About these data: all values are estimated by a machine-learned model of the named method and are neither calculated nor measured. Some random noise has been added.

Entry for Li on a host lattice site immediately neighbouring a substitutional Si atom in Ge: estimated HSE06 binding energy (cost of moving the two defects far apart, all species neutral) = 0.0 eV.
For the vacancy-dopant cluster P2NV in Ge (remark: all defects neutral), estimated HSE06 gives the total cluster binding energy as about 4.5 eV.
With exchange and correlation described by estimated HSE06, the cumulative binding energy for a dopant-vacancy complex of composition Ga3NV in silicon (remark: all defects neutral) is 5.79 eV.
Note that the estimated HSE06 incremental binding energy (separate cluster and interstitial minus the combined complex, all neutral) for a vacancy whose nearest neighbours include one N in Si with the Ag interstitial attached is about 4.53 eV.
For an extra Zr atom between lattice sites bound to a complex of one vacancy and three Sn on adjoining lattice sites in germanium, the interstitial binding energy (relative to the existing neutral cluster and a distant neutral interstitial, positive if bound) at the estimated HSE06 level of theory is 2.0 eV.
The estimated HSE06 result for the overall cluster binding energy (all species neutral, positive when more stable than the fully separated parts) of the vacancy-centred SnGeV cluster in Si (Fd-3m) is 2.1 eV.
Here the binding energy (energy released when two neutral defects form a neutral pair) for the Ru-on-Si substitution immediately neighbouring Pd at an interstitial site in Si is given by estimated HSE06 as 1.5 eV.
With estimated HSE06, the sequential binding energy (energy with which the preformed neutral cluster holds one further neutral interstitial) for a single Cr interstitial held at the vacancy-centred SbV cluster in germanium is 3.1 eV.
Method: estimated HSE06; property: binding energy of the added interstitial; structure: an extra Cr atom between lattice sites attached to the In4V complex in germanium (remark: all defects neutral); value: about 1.69 eV.
The interstitial detachment energy (cost of moving the added interstitial far from the cluster, all species neutral) for an extra Co atom between lattice sites held at the dopant-decorated vacancy SbV in germanium, according to estimated HSE06, is 3.3 eV.
Going by estimated HSE06, the overall binding energy for a cluster of one Mg and three Sn substituted next to a vacancy in Si (Fd-3m) (remark: all defects neutral) should be about 4.5 eV.
If estimated HSE06 is used for a vacancy with two S and two B on neighbouring lattice sites in Ge (Fd-3m), the resulting cluster binding energy (isolated neutral vacancy and dopants minus the neutral cluster) is 4.8 eV.
Note on Nb at an interstitial site directly beside a single B atom replacing Si in SiGe (F-43m): neutral binding energy (referenced to the two isolated neutral defects, positive if pairing is favoured) with estimated HSE06 is 1.3 eV.
As for C at an interstitial site bound to a cluster of four Zn substituted next to a vacancy in Ge (Fd-3m), the interstitial detachment energy (cost of moving the added interstitial far from the cluster, all species neutral) with estimated HSE06 comes out at 3.0 eV.
Going by estimated HSE06, the pair binding energy (energy of the isolated neutral defects minus that of the neutral pair) for the defect formed when a vacant Ge site captures Ni at an interstitial site in SiGe should be 3.1 eV.
Entry for C occupying one Ge site adjacent to substitutional Cd in germanium: estimated HSE06 association energy (energy released on pairing, with all species neutral) = 0.5 eV.
Checked the estimated HSE06 neutral-pair binding energy for Pt substituting for Ge as a nearest neighbour of the La-on-Ge substitution in SiGe, ordered as zinc blende (the real alloy is random) and got 1.47 eV.
